Surrogate-model predictions

formula  method  remark  result
cubic LaPt2(110) on an orthorhombic SrRuO3(100) substrate  ML-estimated r²SCAN+rVV10  -  work of separation (WoS) 3.7 J/m²
cubic ScNi2(100) on a cubic V3Sb(100) substrate  ML-estimated r²SCAN+rVV10  -  work of separation (WoS) 4.4 J/m²
Cu(001) on MgSiN2(100) (β-NaFeO2 structure)  ML-estimated r²SCAN+rVV10  this method failed its lab check  interfacial cleavage energy 1.9 J/m²
cubic GaAs(110) on a rhombohedral CsICl2(01-12) substrate  ML-estimated r²SCAN+rVV10  -  work of separation (WoS) 0.4 J/m²
Ca(111) on LaInO3(010) (orthorhombic perovskite structure)  ML-estimated r²SCAN+rVV10  this method failed a lab check: a work of adhesion's change between two substrates  interfacial cleavage energy 3.5 J/m²
cubic Cs(100) on a cubic Co2MnSn(110) substrate  ML-estimated r²SCAN+rVV10  -  work of separation (WoS) 0.9 J/m²
orthorhombic NiSi(011) on a cubic CaO(100) substrate  ML-estimated r²SCAN+rVV10  this method failed a lab check: work of separation  work of separation (WoS) 1.5 J/m²
cubic LiAlGe(110) on a SiO2(100) [P4_12_12] substrate  ML-estimated r²SCAN+rVV10  -  work of separation (WoS) 2.2 J/m²
cubic PtIn2(111) on a rhombohedral NaInS2(10-14) substrate  ML-estimated r²SCAN+rVV10  this method failed a lab check: work of separation  work of separation (WoS) 0.6 J/m²
cubic AgBr(100) on a tetragonal AgLaOS(001) substrate  ML-estimated r²SCAN+rVV10  -  work of separation (WoS) 1 J/m²
hexagonal NiSb(10-11) on a tetragonal Bi2O2Se(103) substrate  ML-estimated r²SCAN+rVV10  this method failed a lab check: work of separation  work of separation (WoS) 1.3 J/m²
cubic Mo(100) on an orthorhombic NiB(010) substrate  ML-estimated r²SCAN+rVV10  -  work of separation (WoS) 3.8 J/m²
orthorhombic SrCaSi(100) on an orthorhombic RuP2(001) substrate  ML-estimated r²SCAN+rVV10  -  work of separation (WoS) 2 J/m²
cubic Au(111) on a cubic Bi2Ir2O7(100) substrate  ML-estimated r²SCAN+rVV10  -  work of separation (WoS) 1.1 J/m²
hexagonal Ti(0001) on a tetragonal ZrSiSe(001) substrate  ML-estimated r²SCAN+rVV10  -  work of separation (WoS) 2.6 J/m²
Pd(001)/OsB2(210) (ruthenium diboride structure) stack  ML-estimated r²SCAN+rVV10  this method has passed no lab check, and failed one on pairs that react  interfacial cleavage energy 3.7 J/m²